# ML estimates (not calculations)

According to ML-r²SCAN+rVV10, a (100)-oriented surface of orthorhombic strontium tin sulfide Sr<sub>2</sub>SnS<sub>4</sub> (Pnma) has a tensile surface stress averaged over directions of -0.06 N/m.